Estimates, from a fitted model

Columns: ML-estimated band-gap energy [eV]; ML-estimated Young's modulus [GPa]; ML-estimated Debye temperature [K]; ML-estimated bulk modulus [GPa]
NaLa3(ClO2)2: 5.3, 91, 320, 67
Li3MoO4F: 4.8, 70, 430, 45.2
NiO0.75F0.25: 3.8, 186, 520, 169
BN0.98S0.02: 5.8, 509, 1500, 231
AsS0.75Se0.25: 2.0, 20.0, 170, 12.4
SnSe0.87O0.1Cl0.018Br0.012: 0.9, 42.3, 180, 32.6
Ru0.97Zn0.03O2: 0.56, 262, 570, 273
Sn0.7Ge0.3Se: 0.9, 41.8, 190, 35.7
CsCo3Ag4S6O25: 2.3, 64, 320, 55
PbS0.15Se0.85: 0.22, 68, 170, 52
AsP0.98Ge0.02Pd: 0.54, 148, 360, 115
EuNa4Ga3S8: 2.3, 43.2, 250, 37.4
Na3.7Tl0.3MgSi2Se6: 2.5, 38.9, 220, 31.0
GeYInTe4: 0.67, 43.1, 180, 32.8
Ag4TeO5: 1.5, 61, 240, 86
Li2.25Na0.75DySb2: 0.65, 71, 280, 41.3